ML estimates for materials that may not exist (not simulated directly)

PtKCsS2 (Imm2) by ML-r²SCAN with spin–orbit coupling => electronic band gap at the r2SCAN+SOC level 1.50 eV
YAsTe (Pnma) by ML-r²SCAN+rVV10 => phonon free energy Fph(1000 K) -440 meV atom⁻¹
Bi2Te (C2/m) by ML-r2SCAN meta-GGA => lowest Drude plasma frequency 4.27 eV
HfRb2S3 (Cmmm) by ML-r²SCAN+rVV10 => phonon free energy Fph(298 K) -39 meV atom⁻¹
CsC3O4N5 (P21/c) by ML-r²SCAN shifted to the HSE06 gap => optical anisotropy Δn in the long-wavelength limit 0.33
Sc3PdAu2Cr3 (P-62m) by ML-r2SCAN meta-GGA => reflectivity for light of wavelength 550 nm 48.8 %
PtFeYC2 (C2/m) by ML-r2SCAN meta-GGA => absorptive part of the interband relative permittivity at 5 eV 7.48
NbNdC2 (P63/mmc) by ML-r2SCAN meta-GGA => ε′(633 nm) 2.5